Machine-learning estimates, not calculations

Formula & Theory & Remark & Work of separation [J/m²] \\
\hline
orthorhombic Ni3B(011)/tetragonal Ba3SiO5(112) junction & ML-estimated r2SCAN+rVV10 & this method failed a lab check: work of separation & 1.1 \\